Surrogate-model predictions

[ML-estimated r2SCAN] YF3, N_F-V_F pair, q = -1, orthorhombic: migration barrier = 0.87 eV
[estimated HSE06] wurtzite ZnO [P63mc], nearest-neighbor pair of a Na atom at an interstitial site and a Cu atom at an interstitial site: binding energy of the complex formed via Cu_i(+1) + Na_i(+1) → Cu_i–Na_i(+2) = -0.27 eV
[estimated r2SCAN] germanium, Ge-site K with an adjacent Ge vacancy, q = +1: long-range migration barrier = 1.99 eV
[ML-estimated HSE06] wurtzite AlN [P63mc], Ni atom occupying an Al site next to interstitial C (remark: shallow levels aren't counted): ε(-3/-4) above the valence band maximum = 5.41 eV
[ML-estimated HSE06] diamond cubic Si [Fd-3m], nearest-neighbour configuration of C at an interstitial site and Pd substituting for Si: binding energy when E_F lies at mid-gap = 1.6 eV
[ML-HSE06] SiC [P63mc], Mg migration by the interstitial mechanism, 4H, charge +2: diffusion barrier = 2.41 eV
[estimated HSE06] α-quartz SiO2 [P3221], Al_Si-Ca_Si pair (remark: shallow levels aren't counted): ε(+1/0) above the valence band maximum = 1.11 eV
[ML-estimated HSE06] orthorhombic Si2N2O, Al on Si's site next to S on N's site (remark: shallow levels aren't counted): transition level above valence band (0/-2) = 5.72 eV
[ML-predicted r2SCAN] SnO [P4/nmm], La migration by the interstitial mechanism, tetragonal, charge +3: hopping barrier for long-range diffusion = 1.12 eV
[ML-predicted HSE06] wurtzite GaN [P63mc], C_N-Na_i pair: neutral-state association energy = 3.06 eV
[ML-predicted HSE06] o-HfO2 [Pca21], first-neighbour pair formed by a vacancy on the Hf sublattice and a single Br atom replacing O: fixed-charge binding energy for Br_O(+1) + v_Hf(-4) → Br_O–v_Hf(-3) = 2.77 eV
[ML-HSE06] monoclinic ZrO2, 1NN complex of Hf at a site normally held by Zr with Se on the O sublattice: binding energy (positive if they attract) (Fermi level at the conduction band's bottom) = 0.07 eV
[surrogate HSE06] zinc-blende GaAs, complex of substitutional F on the As sublattice and Te replacing an As atom: binding energy for E_F pinned at mid-gap = 0.43 eV
[estimated r2SCAN] CoSi2, Be_Co–V_Co pair, fluorite-type: hopping barrier for long-range diffusion = 2.45 eV
[ML-estimated HSE06] CuAu-I ordered InGaAs2, nearest-neighbor pair of Sr on the Ga site and La in place of one In atom, an ordered alloy (remark: shallow levels aren't counted): E(0/-1) − E_VBM = 0.12 eV
[ML-predicted HSE06] beta-Si3N4, nearest-neighbor pair of a missing N atom and substitutional Hf on the Si sublattice: energy released by the reaction Hf_Si(-1) + v_N(-2) → Hf_Si–v_N(-3) = 2.28 eV